Surrogate-model predictions for real and hypothetical materials (not calculations):

We ran ML-DFT (r2SCAN) on a crystalline ScN gate electrode on amorphous ZrO2 (remark: a learned potential made the glass; this method failed a lab check) and found that its effective work function is 3.97 eV.
When Au3Ir on amorphous HfO2 is calculated with ML-DFT (r2SCAN) (remark: a learned potential made the glass; this method failed a lab check), the effective work function is 4.85 eV.
We ran ML-DFT (r2SCAN) on a crystalline Zr3WN4 gate electrode on amorphous ZrO2, with 2 interfacial O atoms per nm² (remark: a learned potential made the glass; this method failed a lab check) and found that its effective work function is 3.63 eV.
We ran ML-DFT (r2SCAN) on largely disordered Sc3V on amorphous ZrO2 (remark: a learned potential made the glass; this method failed a lab check) and found that its effective work function is 3.51 eV.
When an IrRu gate electrode on amorphous HfO2 is calculated with ML-DFT (r2SCAN) (remark: a learned potential made the glass; this method failed a lab check), the effective work function is 4.52 eV.
We ran ML-DFT (r2SCAN) on a crystalline Ta3NbC4 gate electrode on amorphous HfO2, with 7 interfacial O atoms per nm² (remark: a learned potential made the glass; this method failed a lab check) and found that its effective work function is 4.09 eV.
We ran ML-DFT (r2SCAN) on a BeTi gate electrode on amorphous Al2O3, with 2 interfacial O atoms per nm² (remark: a learned potential made the glass; this method failed a lab check) and found that its effective work function is 3.71 eV.
We ran ML-DFT (r2SCAN) on an InLa gate electrode on amorphous ZrO2 (remark: a learned potential made the glass; this method failed a lab check) and found that its effective work function is 3.57 eV.
We ran ML-DFT (r2SCAN) on a largely disordered Ti3Ni gate electrode on amorphous SiO2 (remark: a learned potential made the glass; this method failed a lab check) and found that its effective work function is 3.66 eV.
We ran ML-DFT (r2SCAN) on a MoCa gate electrode on amorphous HfO2 (remark: a learned potential made the glass; this method failed a lab check) and found that its effective work function is 3.27 eV.
When a Cu3Os gate electrode on amorphous HfO2, with 2 interfacial O atoms per nm² is calculated with ML-DFT (r2SCAN) (remark: a learned potential made the glass; this method failed a lab check), the effective work function is 4.57 eV.
We ran ML-DFT (r2SCAN) on a Ba3Al gate electrode on amorphous SiO2 (remark: a learned potential made the glass; this method failed a lab check) and found that its effective work function is 2.79 eV.